Machine-learning estimates, not calculations

## Cmcm Zr3AlN(021) on I4/mmm Ba2HfS4(001)
surrogate r²SCAN+rVV10 results
remark: this method failed a lab check: work of separation
work of separation: 1.3 J/m²

## YP(100) [Fm-3m]/Be(0001) [P63/mmc] interface
surrogate r²SCAN+rVV10 results
work of separation: 1.3 J/m²

## In(101) [I4/mmm]/ThS2(100) [Pnma] interface
surrogate r²SCAN+rVV10 results
remark: this method failed a lab check: work of separation
work of separation: 0.5 J/m²

## Nb3B2(111) [P4/mbm]/AuSn(10-10) [P63/mmc] interface
surrogate r²SCAN+rVV10 results
work of separation: 2.9 J/m²

## AuSn(0001) [P63/mmc]/Y5Ge3(0001) [P63/mcm] interface
surrogate r²SCAN+rVV10 results
work of separation: 3.1 J/m²

## KDyS2(10-14) [R-3m]/ZnSnSb2(110) [I-42d] interface
surrogate r²SCAN+rVV10 results
work of separation: 0.5 J/m²

## Cu3Al(021) [Pmmn]/Y3Ge4(001) [Cmcm] interface
surrogate r²SCAN+rVV10 results
work of separation: 2.2 J/m²

## HfC(100) [Fm-3m]/AlInAs2(100) [P-4m2] [zincblende (110)] interface
surrogate r²SCAN+rVV10 results
remark: this method failed a lab check: work of separation
work of separation: 1.4 J/m²

## Fm-3m Cu(110) on P-6m2 ZrTe(10-10)
surrogate r²SCAN+rVV10 results
work of separation: 1.3 J/m²

## HfC(100) [Fm-3m]/C(100) [Fd-3m] interface
surrogate r²SCAN+rVV10 results
remark: this method failed a lab check: work of separation
work of separation: 2 J/m²

## InSe(0001) [P-6m2]/RbI(110) [Fm-3m] interface
surrogate r²SCAN+rVV10 results
work of separation: 0.2 J/m²

## CuI(110) [F-43m]/Al2O3(0001) [R-3c] interface
surrogate r²SCAN+rVV10 results
work of separation: 0.4 J/m²

## SrPd2(111) [Fd-3m]/ZrMo2(111) [Fd-3m] interface
surrogate r²SCAN+rVV10 results
work of separation: 3.8 J/m²

## I4/m Ta4N5(100) on P63/mmc SrAgP(10-10)
surrogate r²SCAN+rVV10 results
remark: this method failed a lab check: work of separation
work of separation: 1 J/m²

## Co2B(101) [I4/mcm]/AlAs(111)B [F-43m] interface
surrogate r²SCAN+rVV10 results
remark: this method failed a lab check: work of separation
work of separation: 2.4 J/m²

## P6422 TaSi2(10-11) on Fm-3m Ni(110)
surrogate r²SCAN+rVV10 results
work of separation: 4.7 J/m²